Machine-learning estimates, not calculations

compound	theory	remark	W_sep [J/m²]
Nb (110) deposited on SiO2 (110) (rutile type)	estimated r2SCAN+rVV10	this method failed a lab check: a work of adhesion's change between two substrates	1.76
ScB2 (10-11) on a Ga4GeO8 (20-1) substrate	estimated r2SCAN+rVV10	this method failed a lab check: work of separation	1.06
TbMg (100) on a Nb (110) substrate	estimated r2SCAN+rVV10	-	2.94
Ti3AlC (100) on a Sr3As4 (110) substrate	estimated r2SCAN+rVV10	this method failed a lab check: work of separation	2.44
Cs (111) on a ThCl4 (100) substrate	estimated r2SCAN+rVV10	this method failed a lab check: work of separation	0.81
NdHg (110) on a trigonal SiO2 (10-10) substrate	estimated r2SCAN+rVV10	this method failed a lab check: work of separation	2.84
GdAlO3 (001) on a Rb3AuO (110) substrate	estimated r2SCAN+rVV10	-	0.56
Pm-3m TmTl(111) on Pnma Cr3C(010)	estimated r2SCAN+rVV10	-	3.53